Estimates, from a fitted model

compound | ML-estimated Poisson coefficient
Ti0.95Hf0.05Si1.97 = 0.18
Si0.03Se0.97 = 0.29
YBe13 (space group #226) = 0.10
Ag2S0.94Se0.06 = 0.42
Ca4HfN4 = 0.28
Ti6FeSiC4 = 0.21
Ce2Te4Pd3WS17 = 0.28
HgRuO3 = 0.36
TiSb4CN4 = 0.27
lithium hexafluoroferrate (Li3FeF6) = 0.27
Cr2I3Cl3 = 0.24
AlTi2Cu = 0.28
TeCl6 (space group Pnma) = 0.26
Y6PdSiC4 = 0.23
K5Fe7 = 0.30
C25H18Li4O2 = 0.30
calcium metaplumbate (CaPbO3) = 0.30
RbBH5N (space group Pbca) = 0.27
Mo5Sb0.15Si0.85B2 = 0.27
Lu1.6Ga0.4S3 = 0.30
Ge0.2O2Tc0.8 = 0.31
Zr3In2C3N2 = 0.26
CaCr(CO3)2 = 0.30
TiO3SN = 0.26